These calculated values have been blurred a little, so none is exact.

The approximate r²SCAN (VASP, relaxed, cutoff ev: 420, force limit: 0.015, spin orbit: False) energy of segregation from the bulk for Sb for Si in plane 2 (site 4, with 3 Ti and 3 Si as neighbours) at a contact of amorphous Ti0.50Si0.50 on Si, sample 14 is -0.66 eV.
Checked the approximate r²SCAN+rVV10 with HSE06 band edges conduction band offset ΔE$_c$ (positive if lower in the substrate) for AlGaAs$_2$(001) [P$\bar{4}$m2] [zincblende (100)]/silica(001) [I$\bar{4}$2d] and got -1.39 eV.
Note that the approximate r²SCAN E(d = 4.47 Å) − E(nearest pair) for q = +2 (lowest found) for the Si–Zr complex (Si$_{\mathrm{Ga}}$–Zr$_{\mathrm{Ga}}$) in beta-Ga$_2$O$_3$ (C2/m, monoclinic) is -0.11 eV.
Within approximate HSE06+SOC, the ΔΦ$_{Bn}$ for Sb for Si in plane 3 (site 4, with 4 Si as neighbours) at a contact of amorphous Ti0.50Si0.50 on Si, sample 14 comes to about -0.1 eV.
For the association energy (neutral pair from neutral constituents, isolated defects minus complex) of the C–O complex (C$_{\mathrm{i}}$–O$_{\mathrm{i}}$) in Si, approximate HSE06 yields 1.8 eV.
Entry for Mn substituting for Ga or In at the In$_{0.5}$Ga$_{0.5}$P/GaAs(001) interface (1.56×10¹⁴ cm⁻²): approximate HSE06 segregation energy E$_{seg}$ from the GaAs interior = about -0.17 eV.
With approximate r²SCAN, the E$_{seg}$ at the most stable site for Re in Ti at 750 K is about -0.67 eV.
In the approximate HSE06 description of the La–Mg complex (La$_{\mathrm{Zr}}$–Mg$_{\mathrm{Zr}}$) in monoclinic ZrO$_2$ (P2$_1$/c, monoclinic), the metastable (3−/2−) charge transition level below the CBM is 3.76 eV.
The valence band offset ΔE$_v$ (positive if lower in the substrate) that approximate r²SCAN+rVV10 with HSE06 band edges assigns to I41/amd Mg2NF(001) on P-4m2 InGaAs2(001) [zincblende (100)] is -1.13 eV.
Method: approximate r²SCAN; property: migration barrier for 3D diffusion; structure: Ca migration by the interstitial mechanism in Y3Al5O12 (Ia-3d, garnet, charge +2); value: 0.44 eV.
Method: approximate r²SCAN; property: vacancy–solute binding energy (positive values indicate attraction); structure: the Si–vacancy pair moving on the Cu sublattice in Cu; value: 0.12 eV.
Based on approximate r²SCAN, the E(d = 5.45 Å) − E(nearest pair) for q = +1 (lowest found) for the As–vacancy complex (As$_{\mathrm{Si}}$–V$_{\mathrm{Si}}$) in Si is estimated at 0.85 eV.
The table lists the approximate HSE06+SOC valence band offset ΔE$_v$ (positive if lower in the second layer) for InP/GaAs0.75Sb0.25 on InP(001) as -0.85 eV.
What does approximate HSE06+SOC give for the energy of segregation from the bulk of an amorphous Ti$_{0.50}$Si$_{0.50}$ contact on Si (sample 14) with B in place of the Si atom at site 2 in the film (adjacent to 4 Ti and 2 Si)? -1.11 eV.
We report the approximate HSE06 association energy (neutral pair from neutral constituents, isolated defects minus complex) for the C–F complex (C$_{\mathrm{O}}$–F$_{\mathrm{O}}$) in monoclinic HfZrO$_4$ (Pc, monoclinic, ordered alloy) as 2.1 eV.
In this work, the energy of segregation from the germanium interior to the interface for Tl substituting for Ge or Si at the interface of Ge grown on Si$_{0.25}$Ge$_{0.75}$(001) (1.59×10¹⁴ cm⁻²) (remark: the alloy is an ordered stand-in) at the approximate r²SCAN level is about 0.0 eV.
